Surrogate-model predictions

surrogate HSE06 predicts that the As_O substitutional defect directly beside one In atom in place of a host Sr atom in tetragonal SrTiO3 in I4/mcm (remark: shallow levels aren't counted) has a transition level above valence band (+6/+4) of 1.4 eV.